{"compound": "Ti8BiSb2", "space_group": "C2/m", "method": "ML-DFT (r2SCAN)", "average speed of sound [km s⁻¹]": 3.11}